Estimates for ideal, clean interfaces

Crystal & Method & Remark & Work of separation [J/m²] \\
\hline
Fm-3m Cu(110) on P63/mmc Ti3Al(10-10) & ML-predicted r2SCAN+rVV10 & - & 3.42 \\
InBi(001) [P4/nmm] on SrMnO$_{3}$(100) [Pm-3m] & ML-predicted r2SCAN+rVV10 & this method failed a lab check: work of separation & 1.06 \\